Estimated by a model fitted to DFT

{"compound": "2H-WSe2", "system": "Mo substituting for W paired with Re replacing a W atom", "method": "ML-predicted HSE06", "pair binding energy at total charge 0 [eV]": -0.12}
{"compound": "sinoite (Si2N2O)", "system": "Na on the Si sublattice next to the H interstitial", "method": "ML-predicted HSE06", "remark": "shallow levels aren't counted", "transition level above valence band (0/-1) [eV]": 1.77}